Estimates from a network trained on simulations for known or invented materials (not first-principles results):

Na2AgAs in Cmcm was studied in ML-r2SCAN, where its total IR intensity equals 675 km/mol. Within ML-r2SCAN+U and HSE06, KCrW2O8 in P2/c is found to have a total IR intensity of 11410 km/mol.